At the ML-r²SCAN+rVV10 with HSE06 band edges level, the AgIn$_5$Se$_8$(001)/cubic GaN(100) heterojunction shows a conduction band offset (AgIn$_5$Se$_8$ relative to GaN) of -1.1 eV.
At the ML-r²SCAN+rVV10 with HSE06 band edges level, the KO(110)/SrSb$_2$O$_6$(10$\bar{1}$2) heterojunction shows a conduction band offset (KO relative to SrSb$_2$O$_6$) of 1.9 eV.
At the ML-r²SCAN+rVV10 with HSE06 band edges level, the Ge$_3$N$_4$(10$\bar{1}$0)/hexagonal MoS$_2$(0001) heterojunction shows a conduction band offset (Ge$_3$N$_4$ relative to MoS$_2$) of 2.2 eV.
According to ML-r²SCAN+rVV10 with HSE06 band edges, the CaTe(100)/NiPS$_3$(001) heterojunction has a conduction band offset (CaTe relative to NiPS$_3$) of 1.1 eV.
According to ML-r²SCAN+rVV10 with HSE06 band edges, the Ba$_3$Nb$_2$O$_8$(01$\bar{1}$2)/hexagonal MoTe$_2$(0001) heterojunction has a conduction band offset (Ba$_3$Nb$_2$O$_8$ relative to MoTe$_2$) of 3.0 eV.
According to ML-r²SCAN+rVV10 with HSE06 band edges, the Cu$_2$CdSnS$_4$(001)/rhombohedral LaAlO$_3$(10$\bar{1}$4) heterojunction has a conduction band offset (Cu$_2$CdSnS$_4$ relative to LaAlO$_3$) of -1.6 eV.
According to ML-r²SCAN+rVV10 with HSE06 band edges, the CaZrO$_3$(010)/Ta$_2$O$_5$(100) heterojunction has a conduction band offset (CaZrO$_3$ relative to Ta$_2$O$_5$) of 0.9 eV.
According to ML-r²SCAN+rVV10 with HSE06 band edges, the MgSb$_2$O$_6$(100)/Ba$_2$ZnAs$_2$(010) heterojunction has a conduction band offset (MgSb$_2$O$_6$ relative to Ba$_2$ZnAs$_2$) of -1.0 eV.